At the ML-r2SCAN+rVV10 level, rutile-type IrO₂(101) grown on cubic Cu₃NbS₄(110) (remark: this method failed a lab check) shows a work of separation per unit area of 1.22 J/m2.